Surrogate-model predictions

Calculations on Sr_Hf–Naᵢ in monoclinic hafnium oxide in P2₁/c with ML-predicted hybrid DFT (HSE06) yield an association energy for Sr_Hf[+] + Naᵢ[+] ⇌ (Sr_Hf-Naᵢ)[2+] (energy released on pairing) of 0.09 eV.
With estimated hybrid DFT (HSE06), we obtain for Be_Al–N_O in α-alumina an association energy for neutral pair from neutral constituents (energy released on pairing) of 1.26 eV.
With surrogate hybrid DFT (HSE06), we obtain for Ga on Si's site next to Sb on C's site in 4H-SiC in P63mc an association energy for n-type limit, EF = Ec (energy released on pairing) of 0.56 eV.
Calculations on Cl_N–Si_Ga in wurtzite gallium nitride with ML-estimated hybrid DFT (HSE06) (remark: shallow levels aren't counted) yield a (3+/+) charge transition level above the VBM of 2.3 eV.
With ML-predicted hybrid DFT (HSE06), we obtain for Mn_Zr–Ti_Zr in monoclinic zirconia an association energy for Mn_Zr[2-] + Ti_Zr[-] ⇌ (Mn_Zr-Ti_Zr)[3-] (energy released on pairing) of -0.27 eV.